Surrogate-model predictions

- hexagonal Zn (10-10) grown on CaF2-type NiSi2 (111): ML-predicted r2SCAN+rVV10 ideal work of separation (W_sep) 1.7 J/m²
- rutile-type RuO2 (110) grown on orthorhombic Nb2C (100): ML-predicted r2SCAN+rVV10 ideal work of separation (W_sep) 4 J/m²
- face-centered cubic Pd (110) grown on ζ-Fe2N-type V2C (010): ML-predicted r2SCAN+rVV10 ideal work of separation (W_sep) 4.7 J/m²
- D0a Cu3Al (001) grown on hexagonal Li3P (10-10): ML-predicted r2SCAN+rVV10 (remark: this method failed a lab check: work of separation) ideal work of separation (W_sep) 1.3 J/m²
- hexagonal MnTe (10-10) grown on tetragonal Pr2O2Te (101): ML-predicted r2SCAN+rVV10 ideal work of separation (W_sep) 0.4 J/m²
- orthorhombic LaYO3 (110) grown on monoclinic NiWO4 (120): ML-predicted r2SCAN+rVV10 ideal work of separation (W_sep) 1.7 J/m²
- tetragonal TiAl (110) grown on tetragonal FePt (100): ML-predicted r2SCAN+rVV10 ideal work of separation (W_sep) 4.8 J/m²
- half-Heusler YNiSb (110) grown on cubic ZnTe (100): ML-predicted r2SCAN+rVV10 ideal work of separation (W_sep) 1.2 J/m²
- LiCl (110)/Ce (001) interface: ML-predicted r2SCAN+rVV10 (remark: this method failed a lab check: a work of adhesion's change between two substrates) separation work 0.6 J/m²
- orthorhombic AlInN2 (010) [wurtzite (10-10)] grown on rhombohedral MgTiO3 (01-12): ML-predicted r2SCAN+rVV10 ideal work of separation (W_sep) 1.3 J/m²
- P63/mmc CrSb(10-10) on Pnma SrRuO3(010): ML-predicted r2SCAN+rVV10 ideal work of separation (W_sep) 2.3 J/m²
- P63mc CdBr2(0001) [4H polytype] on Fm-3m Rb2PbCl6(111): ML-predicted r2SCAN+rVV10 ideal work of separation (W_sep) 0.2 J/m²
- Fm-3m LuS(100) on I4/mmm In(101): ML-predicted r2SCAN+rVV10 ideal work of separation (W_sep) 1.1 J/m²
- orthorhombic Ru2Si (010) grown on orthorhombic Cu2SnTe3 (010): ML-predicted r2SCAN+rVV10 ideal work of separation (W_sep) 1.9 J/m²
- orthorhombic HfSi2 (021) grown on cubic Ir (100): ML-predicted r2SCAN+rVV10 ideal work of separation (W_sep) 5.2 J/m²
- tetragonal BaTiO3 (100) grown on cubic ErAuSn (110): ML-predicted r2SCAN+rVV10 ideal work of separation (W_sep) 2 J/m²
- trigonal Co2AlSi2 (11-20) grown on chalcopyrite AgGaTe2 (101): ML-predicted r2SCAN+rVV10 (remark: this method failed a lab check: work of separation) ideal work of separation (W_sep) 1.3 J/m²
- hexagonal Zr3Al3C5 (0001) grown on trigonal Nd2O2Se (0001): ML-predicted r2SCAN+rVV10 (remark: this method failed a lab check: work of separation) ideal work of separation (W_sep) 1.6 J/m²
- face-centered cubic Pt (110) grown on Co2Si-type Ni2Ge (100): ML-predicted r2SCAN+rVV10 ideal work of separation (W_sep) 4.2 J/m²
- hexagonal Ti (10-11) grown on orthorhombic ZrSi (001): ML-predicted r2SCAN+rVV10 ideal work of separation (W_sep) 3.7 J/m²
- tetragonal Zr2Ni (110) grown on L12 NbRh3 (111): ML-predicted r2SCAN+rVV10 ideal work of separation (W_sep) 4.9 J/m²
- FeB-type ZrGe (110) grown on cubic Rb2Se (110): ML-predicted r2SCAN+rVV10 (remark: this method failed a lab check: work of separation) ideal work of separation (W_sep) 1.1 J/m²
- bct In (101) grown on cubic Co2MnSi (110): ML-predicted r2SCAN+rVV10 ideal work of separation (W_sep) 2.2 J/m²
- body-centered cubic Na (100) grown on tetragonal K2HgO2 (001): ML-predicted r2SCAN+rVV10 (remark: this method failed a lab check: work of separation) ideal work of separation (W_sep) 0.4 J/m²